Surrogate-model predictions

* hafnium zirconium oxide (HfZrO4) (Pc, #7), migration of the rhenium interstitial, ordered ferroelectric, q = +2: estimated HSE06 migration barrier 2.64 eV
* C (Fd-3m, #227), calcium–titanium defect pair (Ca_{C}–Ti_{C}): surrogate HSE06 binding energy of the complex (Ca_{C}^1+ + Ti_{C}^1+ -> (Ca_{C}-Ti_{C})^2+, energy cost of separating the pair) 4.55 eV
* 4H-SiC, gold–oxygen defect pair (Au_{C}–O_{i}): ML-estimated HSE06 binding energy of the complex (Au_{C}^1+ + O_{i}^1+ -> (Au_{C}-O_{i})^2+, energy cost of separating the pair) 1.12 eV
* wurtzite GaN (P63mc, #186), silicon–hydrogen defect pair (Si_{N}–H_{i}): ML-HSE06 binding energy of the complex (Si_{N}^1+ + H_{i}^1+ -> (Si_{N}-H_{i})^2+, energy cost of separating the pair) 0.11 eV
* BAs (F-43m), Cu migration by the vacancy mechanism, zinc-blende, on B's site, paired with a vacancy of B, charge -1: ML-estimated r²SCAN migration barrier 3.46 eV
* hafnium oxide (HfO2) (Pca21, #29), migration of the tellurium interstitial, polar orthorhombic, q = 0: ML-estimated r²SCAN migration barrier 1.1 eV
* 2H-MoS2, calcium–germanium defect pair (Ca_{Mo}–Ge_{Mo}): estimated HSE06 binding energy of the complex (Ca_{Mo}^2- + Ge_{Mo}^1- -> (Ca_{Mo}-Ge_{Mo})^3-, energy cost of separating the pair) -0.38 eV
* c-Si, tellurium–cobalt defect pair (Te_{Si}–Co_{i}): estimated HSE06 binding energy of the complex (Te_{Si}^0 + Co_{i}^1+ -> (Te_{Si}-Co_{i})^1+, energy cost of separating the pair) 0.45 eV
* β-Ga2O3 (C2/m, #12), sodium–sulfur defect pair (Na_{Ga}–S_{O}): ML-estimated HSE06 (remark: shallow levels aren't counted) (2+/4+) level relative to the valence band maximum 1.89 eV
* alpha-quartz SiO2 (P3221), Sc on Si's site next to Sr on Si's site: ML-predicted HSE06 binding energy of the complex (Sc_{Si}^0 + Sr_{Si}^1+ -> (Sc_{Si}-Sr_{Si})^1+, energy cost of separating the pair) 1.99 eV
* cubic Y2O3 (Ia-3), S on O's site next to interstitial H: ML-estimated HSE06 binding energy of the complex (S_{O}^0 + H_{i}^1- -> (S_{O}-H_{i})^1-, energy cost of separating the pair) 0.22 eV
* wurtzite ZnO (P63mc), Al on Zn's site next to interstitial vanadium (V, which isn't a vacancy): surrogate HSE06 binding energy of the complex (neutral defects, energy cost of separating the pair) -0.67 eV
* theta-Al2O3, cadmium–vacancy defect pair (Cd_{Al}–V_{Al}): surrogate HSE06 binding energy of the complex (neutral defects, energy cost of separating the pair) 0.77 eV
* wurtzite AlN (P63mc, #186), beryllium–indium defect pair (Be_{Al}–In_{Al}): ML-predicted HSE06 binding energy of the complex (Be_{Al}^1- + In_{Al}^0 -> (Be_{Al}-In_{Al})^1-, energy cost of separating the pair) 0.08 eV
* hafnon (HfSiO4), antimony–vacancy defect pair (Sb_{Si}–V_{Hf}): ML-HSE06 binding energy of the complex (Sb_{Si}^1+ + V_{Hf}^0 -> (Sb_{Si}-V_{Hf})^1+, energy cost of separating the pair) 1.12 eV
* h-BN, scandium–potassium defect pair (Sc_{B}–K_{i}): ML-estimated HSE06 (remark: shallow levels aren't counted) (0/1+) level relative to the valence band maximum 3.76 eV
* Si2N2O (Cmc21, #36), migration of the tungsten interstitial, orthorhombic, q = 0: ML-estimated r²SCAN migration barrier 1.01 eV
* diamond-cubic Ge (Fd-3m), Cl on Ge's site next to interstitial O: surrogate HSE06 binding energy of the complex (neutral defects, energy cost of separating the pair) 0.78 eV
* rhombohedral perovskite AlLaO3, molybdenum–silicon defect pair (Mo_{Al}–Si_{Al}): surrogate HSE06 (remark: shallow levels aren't counted) (1−/0) level relative to the valence band maximum 5.32 eV
* bixbyite In2O3, arsenic–zinc defect pair (As_{O}–Zn_{In}): ML-HSE06 binding energy of the complex (neutral defects, energy cost of separating the pair) 2.53 eV
* indium gallium arsenide (InGaAs2) (P-4m2, #115), migration of the hydrogen interstitial, ordered zinc-blende, q = -1: ML-predicted r²SCAN migration barrier 0.72 eV